Estimates, from a fitted model

Table. ML-estimated tensile modulus [GPa].
CeNiN2, 213
NiO2, 136
Cu0.5GePb1.68Mn0.07S4, 47.3
Pb0.19Bi0.81, 31.7
Sr0.21Ca0.79Al2Ge2, 92
CuCdInS3, 59
Ba3Zr2Se7, 65
PrIrGe3, 133
PdN4O12, 22.2
Co0.82V0.18C, 301
platinum mononitride, 202
Zr2GeC, 233
MnNi0.02Cu0.98Sb, 88
CuRuTeO, 73
Mn3In0.58Sn0.42, 119
Sm3NbO7, 184
BaH6Sr6As4, 58
AuPt2Al4 (space group R-3m, #166), 163
Ta7In6, 190
Ir0.17Ta0.83C, 406
YEr2, 67
Cs3GaN (space group Pm-3m, #221), 17.1
GaBMo2 (space group P63/mmc), 287
Nb0.4V0.6C, 485